| Crystal | Space group | Case | Method | Remark | Result |
|---|---|---|---|---|---|
| Si channel with an a-AlO₀.₃₃N₀.₇₈ dielectric | - | - | ML-r²SCAN with hybrid band edges | a learned potential made the glass; this method failed a lab check | electron barrier height 1.0 eV |
| monoclinic AgSc(SeO₄)₂ (310) surface | C2/m | - | ML-r2SCAN meta-GGA | - | surface energy per unit area 0.4 J m⁻² |
| La2TiNbO3N3 | R3 | - | ML-r2SCAN meta-GGA | - | electron effective mass 1.0 mₑ |
| tetragonal ZrTi₂Cu₄Sb₄ | I-42m | - | ML-r2SCAN meta-GGA | - | electron effective mass 1.0 mₑ |
| SmOF | R-3m | N on O's site | ML-HSE06 hybrid DFT | further charges may be stable; 4f levels left out | acceptor level (-/0) above E_v 2.3 eV |
| tetragonal PbTe₂ (001) surface | P4/nmm | - | ML-r²SCAN+rVV10 | - | workfunction 4.7 eV |
| orthorhombic NSc₂S₄ (021) surface | Cmmm | - | ML-r2SCAN meta-GGA | - | surface energy per unit area 0.2 J m⁻² |
| orthorhombic barium gallate | Pbcn | - | ML-r²SCAN0 | - | E_form -2.4 eV atom⁻¹ |
| SeNiBC | P4/nmm | (111) surface | ML-RPBE | - | adsorption energy of COOH calculated with the RPBE functional -0.7 eV |
| tetragonal SrMnGe | P4/nmm | - | ML-HSE06 hybrid DFT | - | electronic part of the relative permittivity (ε_el) 15 |
| BeTa on amorphous HfO2 with 7 O/nm² between them | - | - | ML-r2SCAN meta-GGA | a learned potential made the glass | unrelaxed W_sep 3.0 J m⁻² |
| HfMo₂/SiGe (110) contact | - | - | ML-r2SCAN meta-GGA | - | interface energy 0.3 J m⁻² |